A fitted model's guesses (not simulated directly)

ML-PBEsol run on rhombohedral Pt₆Ni₆InCr₃Mn₄ (R3, no. 146) finished: formation enthalpy = -0.09 eV per atom
ML-r²SCAN+rVV10 run on monoclinic C₆H₆ClSe₅ (P2₁, no. 4) finished: formation enthalpy = 0.03 eV per atom